Q: What does ML-r2SCAN shifted to the HSE06 gap+SOC give for Ta₂NbBrCl₂O₆ (space group Pma2)?
A: The double refraction for 589 nm light is 0.190.

Task: estimate the ML-r2SCAN+rVV10 shifted to the HSE06 gap result for LaMg3Bi3 (space group P63/m).
Answer: double refraction for 589 nm light 0.54